Surrogate-model predictions for known or invented materials

Q: What does ML-r2SCAN shifted to the HSE06 gap give for At1 F2 Na1 O2 in Cmcm, #63?
A: The optical birefringence (λ → ∞) is 0.251.

Task: estimate the ML-DFT-r2SCAN result for YPtAu2 intermetallic in I-4m2, #119.
Answer: longitudinal speed of sound 3.69 km/s

Q: What does ML-r2SCAN+rVV10 give for N6 P2 Sr2 in P21/c, #14?
A: The C11 is 162 GPa.

Q: What does ML-DFT-r2SCAN give for ScMgCu4Sn2 in P1?
A: The C12 is 62 GPa.

Task: estimate the ML-DFT-r2SCAN result for the niobium cobalt boride Nb8Co3B2 in C2/m, #12.
Answer: ωp,min 1.86 eV

Task: estimate the ML-DFT-r2SCAN result for Ge1 Mg2 Se1 in R-3m, #166.
Answer: V/N 20.7 Å³ per atom

Task: estimate the ML-DFT-r2SCAN result for Y4NiTe4 in P-43m.
Answer: E_coh per atom 4.69 eV atom⁻¹

Q: What does ML-r2SCAN+rVV10 give for Cl2 O13 P4 Sr1 in P-1, #2?
A: The vibrational contribution to the free energy at 600 K is -16 meV/atom.

Q: What does ML-DFT-r2SCAN give for the barium gallium fluoride BaGaF5 in P212121, #19?
A: The largest shear component of the piezoelectric strain tensor is 4.9 pC/N.

Q: What does ML-r2SCAN shifted to the HSE06 gap give for NaScMo2O8 in P-3m1?
A: The energy at which direct absorption first reaches 1 per micrometre is 5.32 eV.

Q: What does ML-DFT-r2SCAN give for the strontium vanadium gallium oxide Sr6V2Ga8O19 in Cmm2, #35?
A: The largest phonon band gap is 41 cm^-1.

Q: What does ML-r2SCAN+rVV10 give for Zn4Te3Se in Pmm2?
A: The vibrational contribution to the free energy at 1000 K is -459 meV/atom.

Task: estimate the ML-r2SCAN with spin–orbit coupling result for BiNbBr6 in C2.
Answer: r2SCAN gap with SOC 0.59 eV

Q: What does ML-DFT-r2SCAN give for BaFe2Ir3 intermetallic in P6/mmm, #191?
A: The optical reflectivity R at 633 nm is 64.8 %.

Q: What does ML-DFT-r2SCAN give for GaTi2Rh intermetallic in Ama2, #40?
A: The Debye temperature (ΘD) is 405 K.

Task: estimate the ML-r2SCAN+U result for Co3 Mn2 O16 Te3 in Cm, #8.
Answer: energy separation to the next conduction band of the same spin 0.16 eV

Task: estimate the ML-r2SCAN with spin–orbit coupling result for Ac1 Hg1 Mg6 O11 P1 in P-1, #2.
Answer: conduction-band spin splitting 0.0 meV

Task: estimate the ML-DFT-r2SCAN result for the radium strontium tantalum oxide RaSrTa2O7 in Immm, #71.
Answer: average LO phonon energy 66.6 meV

Q: What does ML-DFT-HSE06 give for the strontium vanadium selenide Sr2V2Se6 in P21/c, #14?
A: The index of refraction is 2.77.

Q: What does ML-r2SCAN+rVV10 give for the hafnium cobalt nickel antimonide HfCoNi2Sb4 in I-42m, #121?
A: The E(lowest non-FM order) − E(FM) is -6 meV per magnetic atom.

Task: estimate the ML-r2SCAN+rVV10 result for the rubidium iridium rhodium sulfide Rb5Ir3Rh2S10 in R-3m, #166.
Answer: valence-band separation Ev1 − Ev2 0.029 eV

Q: What does ML-r2SCAN+rVV10 give for the potassium cadmium nickel sulfide K2Cd2Ni3S6 in P63/mmc, #194?
A: The V/N is 20.8 Å³ per atom.

Q: What does ML-DFT-r2SCAN give for Al2 Ge3 Ni21 Si4 in Pmmm, #47?
A: The ε2^inter(1 eV) is 56.

Task: estimate the ML-r2SCAN+rVV10 and r2SCAN result for MgMnZnHgTe4 in P-1.
Answer: C33 58 GPa